Within ML-r²SCAN, C14H20Cl4N2O4U [P-1, no. 2] (evaluated at temperature T = 300 K) is found to have an isotopically pure lattice thermal conductivity of 1.0 W/(m K).

Within ML-r²SCAN, SrGa2Si2S8 [P21/c, no. 14] is found to have a bulk modulus of 30 GPa.

Within ML-GGA-PBEsol, lanthanum scandate (LaScO3) [C2/c, no. 15] is found to have a bulk modulus of 150 GPa.

V3Ni2Rh3 [Immm, no. 71] was studied in ML-r²SCAN, where its bulk modulus equals 233 GPa.

The (100) facet of MgCdB3Se5 [P4bm, no. 100] was studied in ML-r2SCAN+rVV10, where its surface energy equals 0.5 J/m2.

Si5(HSbO4)2(SbO4)2·4H2O [C2/c] was studied in ML-r2SCAN+U, where its hole mass equals 5 m_e.

La2Ir3Ge [R-3m] was studied in ML-r²SCAN, where its energy of formation equals -0.8 eV/atom.

platinum dioxide (PtO2) [P3121, no. 152] was studied in ML-HSE06, where its static permittivity equals 9.

Within ML-r²SCAN, Hf6Ni2S [C2/m] is found to have a shear modulus of 56 GPa.

Within ML-r2SCAN+rVV10 with HSE06 band edges, AuIn2(111)/TiS3 monolayer (remark: this method failed a lab check) is found to have an electron barrier of 0.2 eV.

Within ML-r2SCAN+rVV10 with HSE06 band edges, Ba2BiSbO6(10-11) (R-3) on a Pr2O2Te(101) (I4/mmm) substrate (remark: 4f levels left out) is found to have a valence offset (film less substrate) of -1.0 eV.

Lanthanum on the aluminum site in SrLa2Al2TiO9 [P3c1, no. 158] was studied in ML-r2SCAN with HSE06 band edges (remark: further charges may be stable), where its transition level above valence band (0/-1) equals 4.7 eV.